A fitted model's guesses for known or invented materials (not simulated directly):

[ML-r2SCAN] Ba3TaP3O (Pnma): non-SOC r2SCAN band gap = 1.47 eV
[ML-r2SCAN] orthorhombic Cs₂KGaSb₂ (Ibam): non-SOC r2SCAN band gap = 1.08 eV
[ML-r2SCAN] orthorhombic CsKRbGaN₂ (Amm2): non-SOC r2SCAN band gap = 1.12 eV
[ML-r2SCAN] orthorhombic Na₂InSe₂I₇ (Cmcm): non-SOC r2SCAN band gap = 1.39 eV
[ML-r2SCAN] monoclinic C₉H₈Cl₂O (Cc): non-SOC r2SCAN band gap = 3.52 eV
[ML-r2SCAN] Ba3Sr2Hf3GeSe13 (P21): non-SOC r2SCAN band gap = 1.06 eV
[ML-r2SCAN] monoclinic Ba₄AlVO₈ (Pc): non-SOC r2SCAN band gap = 3.33 eV
[ML-r2SCAN] monoclinic Ca₆Sb₃P (P2₁/c): non-SOC r2SCAN band gap = 1.40 eV
[ML-r2SCAN] monoclinic Sc₂MgTe₄ (C2/m): non-SOC r2SCAN band gap = 0.71 eV
[ML-r2SCAN] Cs2CdPt2O6 (P4/nbm): non-SOC r2SCAN band gap = 1.48 eV
[ML-r2SCAN] Ag3InHfO5 (P-31m): non-SOC r2SCAN band gap = 1.14 eV
[ML-r2SCAN] monoclinic RbNbS₆ (Cc): non-SOC r2SCAN band gap = 1.92 eV